ML estimates for real and hypothetical materials

Ba4CuBe8 (R-3m)
functional: ML-DFT (r2SCAN)
predicted band gap: 0.00 eV

Sr4Ga8Cu5Ir5 (Fmmm)
functional: ML-DFT (r2SCAN)
predicted band gap: 0.00 eV

K6Al3Si9Sn (Pm)
functional: ML-DFT (r2SCAN)
predicted band gap: 0.30 eV

Sr6In9Si2Au (P-42_1m)
functional: ML-r²SCAN+rVV10
predicted band gap: 0.00 eV